A fitted model's guesses for real and hypothetical materials.

ML-HSE06 run on Be2Ge5N8 (Pnma, no. 62), beryllium antisite on the germanium site (remark: further charges may be stable) finished: E(+1/0) - E_VBM = 0.4 eV
ML-HSE06 with spin–orbit coupling run on InGaAs (In content 31.25%)/InAlAs (In content 62.5%) heterostructure, coherently strained to (001)-oriented InP (remark: this method failed a lab check) finished: ΔE_v (In0.3125Ga0.6875As relative to In0.625Al0.375As) = 0.2 eV